Learned estimates of DFT results for possibly hypothetical materials (not first-principles results)

* SrNb/Al2O3 interface: ML-r²SCAN (remark: a learned potential made the glass) unrelaxed work of separation 2.4 J/m²
* CaZr on amorphous ZrO2: ML-r²SCAN (remark: a learned potential made the glass) unrelaxed work of separation 3.5 J/m²
* Au3Nb on amorphous HfO2 with 7 O/nm² between them: ML-r²SCAN (remark: a learned potential made the glass) unrelaxed work of separation 3.3 J/m²
* crystalline BeZrC2/ZrO2 interface, with 4.5 O/nm² at the interface: ML-r²SCAN (remark: a learned potential made the glass) unrelaxed work of separation 3.8 J/m²
* V3Al on amorphous Al2O3: ML-r²SCAN (remark: a learned potential made the glass) unrelaxed work of separation 2.0 J/m²
* crystalline Sb3BaC4/ZrO2 interface: ML-r²SCAN (remark: a learned potential made the glass) unrelaxed work of separation 1.3 J/m²
* largely disordered La3Ir/HfO2 interface, with 2 O/nm² at the interface: ML-r²SCAN (remark: a learned potential made the glass) unrelaxed work of separation 3.7 J/m²
* Zn3Mo/ZrO2 interface: ML-r²SCAN (remark: a learned potential made the glass) unrelaxed work of separation 1.1 J/m²
* crystalline Ta3V/ZrO2 interface: ML-r²SCAN (remark: a learned potential made the glass) unrelaxed work of separation 3.8 J/m²
* Zr3Y/SiO2 interface: ML-r²SCAN (remark: a learned potential made the glass) unrelaxed work of separation 3.1 J/m²
* crystalline Zr3Hf/SiO2 interface: ML-r²SCAN (remark: a learned potential made the glass) unrelaxed work of separation 3.3 J/m²
* crystalline W3Ag on amorphous ZrO2: ML-r²SCAN (remark: a learned potential made the glass) unrelaxed work of separation 2.7 J/m²